# Surrogate-model predictions for possibly hypothetical materials

SrF₂ (110)/AgScO₂ (011̄2) interface; ML-r2SCAN+rVV10 with HSE06 band edges; conduction band step from AgScO₂ to SrF₂: 1.68 eV